Estimates, from a fitted model

# ML-estimated lattice constant a [Å]; ML-estimated average volume per atom [Å³]; ML-estimated polycrystalline bulk modulus [GPa]; ML-estimated shear modulus [GPa]
Pm-3m MgOs3 is 3.912 14.66 265 109
I4/mcm O5PSr3 is 6.96 14.19 90 48.7
I41/a CaO4Sm2 is 7.10 14.77 114 61
P63/m C6Ho3Mn2 is 8.44 12.78 147 80
Fm-3m Na6Se2ClO8F is 8.90 15.12 37.7 17.6
I4/mcm AsFe3N is 4.010 11.14 177 87
I4/mmm La3Tb(CoP)8 is 3.974 15.69 114 69
P4/mcc Mn0.06Au1.94HgF8 is 7.14 15.53 20.6 9.7
LiAu (lithium auride) (Fd-3m) is 4.546 15.22 66 21.8
I4/mcm Br5InPb2 is 8.73 30.6 20.4 9.2
P63/mmc GdLuO3 is 5.773 14.21 149 75
I4/mmm Ce2Mg is 6.007 32.0 26.0 14.8
Pm-3n SiZr3 is 6.52 20.3 113 63
I4/mmm As2Rh2S is 5.927 16.11 147 65
P63/mmc Li2IrPb is 5.730 16.25 83 27.6
P42/mnm Fe0.91Sb1.09O4 is 4.732 10.99 205 102
P-43n As3Be3ClCs4O12 is 8.17 18.08 43.0 22.4
I4/mmm Cu2GdSn2 is 4.316 20.1 80 36.9
R-3m B2N is 3.555 7.96 153 150
I4/mmm Br2Fe2OSe2Sr2 is 4.370 22.4 43.8 22.5
Fm-3m KF0.51Br0.49 is 5.658 26.7 22.5 11.4
Ia-3d Gd5.32Ga2.68O12 is 10.33 14.17 135 62
Fm-3m GeMnOs2 is 6.059 13.47 272 125
Fd-3m Cu2LiO8V3 is 8.84 9.90 172 62
P3m1 ZnAlGaS4 is 4.177 20.5 61 30.5
Pm-3m Sr0.985Ca0.007V0.25Nb0.75O2.91 is 4.265 12.66 165 85
P-421m CoEu2O7Si2 is 8.06 13.95 105 45.3
Fm-3m CoRu2Si is 5.738 12.37 273 100
Pm-3n GeZr3 is 5.741 20.7 112 59
P6/mmm Co0.28Fe0.72Sn is 5.528 17.66 91 51
P4/mnc Gd2Ge5Re3 is 9.76 17.78 150 74
F-43m GaPd0.95Ni0.05Bi is 7.49 20.8 89 21.3